# A fitted model's guesses for real and hypothetical materials

Hf2ZrNi9 (P-3m1) by ML-r²SCAN -> net magnetization 0.017 T